Values estimated by a neural network for real and hypothetical materials (not simulated directly).

With ML-r2SCAN+rVV10 shifted to the HSE06 gap, we obtain for Br18Ca2Cd2MnPt2 in Cm a photon energy at which the direct absorption coefficient reaches 10 μm⁻¹ of 2.78 eV.
Calculations on Tl2PtF6 in P-3m1 with ML-r2SCAN shifted to the HSE06 gap yield a photon energy at which the direct absorption coefficient reaches 10 μm⁻¹ of 5.20 eV.
With ML-r2SCAN+U shifted to the HSE06 gap, we obtain for Ir2LiNaO8Te2 in C2/c a photon energy at which the direct absorption coefficient reaches 10 μm⁻¹ of 3.61 eV.
Calculations on BaNi4O8 in R-3m with ML-r2SCAN+U shifted to the HSE06 gap yield a photon energy at which the direct absorption coefficient reaches 10 μm⁻¹ of 2.45 eV.
With ML-r2SCAN+U shifted to the HSE06 gap, we obtain for CoH6Li4Zr in C2 a photon energy at which the direct absorption coefficient reaches 10 μm⁻¹ of 1.86 eV.
Calculations on TiTeO3F2 in P21/m with ML-r2SCAN+rVV10 shifted to the HSE06 gap yield a photon energy at which the direct absorption coefficient reaches 10 μm⁻¹ of 4.67 eV.
Calculations on EuF7Tl3 in Cm with ML-r2SCAN shifted to the HSE06 gap yield a photon energy at which the direct absorption coefficient reaches 10 μm⁻¹ of 1.25 eV.
Calculations on Bi2O9Si3 in P6_3/m with ML-r2SCAN shifted to the HSE06 gap yield a photon energy at which the direct absorption coefficient reaches 10 μm⁻¹ of 5.97 eV.
With ML-r2SCAN shifted to the HSE06 gap + SOC, we obtain for Br4LiYb in I-4 a photon energy at which the direct absorption coefficient reaches 10 μm⁻¹ of 2.34 eV.
Calculations on CuKO7P2Tl in P-1 with ML-r2SCAN shifted to the HSE06 gap yield a photon energy at which the direct absorption coefficient reaches 10 μm⁻¹ of 4.24 eV.
With ML-r2SCAN shifted to the HSE06 gap, we obtain for LiGa2NbN4 in P1 a photon energy at which the direct absorption coefficient reaches 10 μm⁻¹ of 4.45 eV.
Calculations on FSSc in R3m with ML-r2SCAN+rVV10 shifted to the HSE06 gap yield a photon energy at which the direct absorption coefficient reaches 10 μm⁻¹ of 3.93 eV.
Calculations on KBaB3O6 in I-4m2 with ML-r2SCAN shifted to the HSE06 gap yield a photon energy at which the direct absorption coefficient reaches 10 μm⁻¹ of 7.95 eV.
With ML-r2SCAN+rVV10 shifted to the HSE06 gap, we obtain for Ag2Ba2Se3 in C2/m a photon energy at which the direct absorption coefficient reaches 10 μm⁻¹ of 2.92 eV.
With ML-r2SCAN+U shifted to the HSE06 gap, we obtain for SrY3U4Tl4F24 in P-1 a photon energy at which the direct absorption coefficient reaches 10 μm⁻¹ of 3.50 eV.
With ML-r2SCAN+rVV10 shifted to the HSE06 gap, we obtain for Bi3K3NpS8 in R-3m a photon energy at which the direct absorption coefficient reaches 10 μm⁻¹ of 3.52 eV.
Calculations on O7H6Y4NiS2 in P21/c with ML-r2SCAN+rVV10 shifted to the HSE06 gap yield a photon energy at which the direct absorption coefficient reaches 10 μm⁻¹ of 4.48 eV.
Calculations on Mn2TeO6 in Pbcm with ML-r2SCAN+U shifted to the HSE06 gap yield a photon energy at which the direct absorption coefficient reaches 10 μm⁻¹ of 2.27 eV.
Calculations on Ba3Mo8O24Sr5 in P222 with ML-r2SCAN+U shifted to the HSE06 gap yield a photon energy at which the direct absorption coefficient reaches 10 μm⁻¹ of 1.63 eV.
With ML-r2SCAN shifted to the HSE06 gap, we obtain for CaHP in P2_1/m a photon energy at which the direct absorption coefficient reaches 10 μm⁻¹ of 3.00 eV.
Calculations on RbCu(ReO4)2 in P-1 with ML-r2SCAN shifted to the HSE06 gap yield a photon energy at which the direct absorption coefficient reaches 10 μm⁻¹ of 2.88 eV.
With ML-r2SCAN shifted to the HSE06 gap, we obtain for Cd2F8Rh in C2/m a photon energy at which the direct absorption coefficient reaches 10 μm⁻¹ of 3.36 eV.
Calculations on As5Cl8H5N6O2 in P-1 with ML-r2SCAN+rVV10 shifted to the HSE06 gap yield a photon energy at which the direct absorption coefficient reaches 10 μm⁻¹ of 4.62 eV.
Calculations on CuF10FeK2Tc in R3m with ML-r2SCAN+U shifted to the HSE06 gap yield a photon energy at which the direct absorption coefficient reaches 10 μm⁻¹ of 1.86 eV.
With ML-r2SCAN shifted to the HSE06 gap, we obtain for In4O12Sn3 in P-1 a photon energy at which the direct absorption coefficient reaches 10 μm⁻¹ of 4.12 eV.
With ML-r2SCAN+U shifted to the HSE06 gap, we obtain for LiNi(SO4)F in P-1 a photon energy at which the direct absorption coefficient reaches 10 μm⁻¹ of 6.61 eV.
Calculations on ILi2LuNa2O7 in Aea2 with ML-r2SCAN shifted to the HSE06 gap yield a photon energy at which the direct absorption coefficient reaches 10 μm⁻¹ of 5.46 eV.
Calculations on CaSn5Se6 in C2/m with ML-r2SCAN shifted to the HSE06 gap + SOC yield a photon energy at which the direct absorption coefficient reaches 10 μm⁻¹ of 1.06 eV.
With ML-r2SCAN+rVV10 shifted to the HSE06 gap, we obtain for Br5Cs9H3I in Cmc2_1 a photon energy at which the direct absorption coefficient reaches 10 μm⁻¹ of 4.86 eV.
With ML-r2SCAN+U shifted to the HSE06 gap, we obtain for Lu2O6ScZr in P1 a photon energy at which the direct absorption coefficient reaches 10 μm⁻¹ of 1.95 eV.
Calculations on C6H8ZnICa2 in P-3m1 with ML-r2SCAN+rVV10 shifted to the HSE06 gap yield a photon energy at which the direct absorption coefficient reaches 10 μm⁻¹ of 4.38 eV.
Calculations on AtFr2O6Rb3 in C2/m with ML-r2SCAN shifted to the HSE06 gap yield a photon energy at which the direct absorption coefficient reaches 10 μm⁻¹ of 3.59 eV.